Estimates for ideal, clean interfaces

P6/mmm YB2(10-10) on P63mc ZnS(0001)A [4H polytype] by surrogate r²SCAN+rVV10 (remark: this method failed a lab check: work of separation) => work of separation 2.06 J/m²
YTaO<sub>4</sub>(010)/Li<sub>2</sub>S(111) interface by surrogate r²SCAN+rVV10 => work of separation 0.74 J/m²
I4/m Hf5Te4(100) on P-3m1 Sb2Te(0001) by surrogate r²SCAN+rVV10 => work of separation 0.4 J/m²
Zr(0001) bonded to B-terminated MgB<sub>2</sub>(0001) by surrogate r²SCAN+rVV10 (remark: this method has passed no lab check, and failed one on pairs that react) => work of separation 7.59 J/m²
F-43m BeS(111)A on P63/mmc BN(0001) by surrogate r²SCAN+rVV10 => work of separation 0.41 J/m²
Immm LiC(112) on Fm-3m MgS(100) by surrogate r²SCAN+rVV10 => work of separation 0.52 J/m²
Mo<sub>2</sub>GaC(0001)/CaMg<sub>2</sub>As<sub>2</sub>(0001) interface by surrogate r²SCAN+rVV10 (remark: this method failed a lab check: work of separation) => work of separation 2 J/m²
YPtSb(110)/CuGaSe<sub>2</sub>(110) interface by surrogate r²SCAN+rVV10 => work of separation 1.13 J/m²
Ti<sub>5</sub>Al<sub>2</sub>C<sub>3</sub>(0001)/Zn(0001) interface by surrogate r²SCAN+rVV10 => work of separation 3.15 J/m²
P4/nmm PbClF(001) on Fm-3m HgF2(100) by surrogate r²SCAN+rVV10 => work of separation 0.83 J/m²
NbAs(001)/La<sub>2</sub>BiO<sub>2</sub>(103) interface by surrogate r²SCAN+rVV10 => work of separation 2.54 J/m²
Pa-3 RuTe2(100) on Cmce KO(010) by surrogate r²SCAN+rVV10 => work of separation 0.44 J/m²
NdZn(100)/SiO<sub>2</sub>(001) (I-42d) interface by surrogate r²SCAN+rVV10 (remark: this method failed a lab check: work of separation) => work of separation 2.67 J/m²
BeS(110)/InGaP<sub>2</sub>(112) [zincblende (110)] interface by surrogate r²SCAN+rVV10 => work of separation 0.24 J/m²
cubic CdS(110)/LaScO<sub>3</sub>(100) interface by surrogate r²SCAN+rVV10 => work of separation 1.14 J/m²
InAs(111)A/Cr<sub>2</sub>O<sub>3</sub>(0001) interface by surrogate r²SCAN+rVV10 => work of separation 0.98 J/m²
Fm-3m TbAs(100) on P-421m BaTe3(001) by surrogate r²SCAN+rVV10 (remark: this method failed a lab check: work of separation) => work of separation 0.55 J/m²
YPd<sub>3</sub>(100)/BaS(100) interface by surrogate r²SCAN+rVV10 (remark: this method failed a lab check: work of separation) => work of separation 1.21 J/m²
Fm-3m Ca(100) on Fm-3m Rb2O(110) by surrogate r²SCAN+rVV10 (remark: this method failed a lab check: work of separation) => work of separation 0.85 J/m²
Li(110) bonded to BaO(001) by surrogate r²SCAN+rVV10 (remark: this method failed a lab check: a work of adhesion's change between two substrates) => work of separation 0.81 J/m²
FeCo(110)/monoclinic MoO<sub>2</sub>(010) interface by surrogate r²SCAN+rVV10 => work of separation 2.17 J/m²
Pm-3m ScAl3(110) on Pa-3 RuSe2(100) by surrogate r²SCAN+rVV10 (remark: this method failed a lab check: work of separation) => work of separation 1.95 J/m²
In(110)/cubic C(100) interface by surrogate r²SCAN+rVV10 (remark: this method failed a lab check: work of separation) => work of separation 3.29 J/m²
MnTe(10-12)/TeO<sub>2</sub>(110) interface by surrogate r²SCAN+rVV10 => work of separation 0.77 J/m²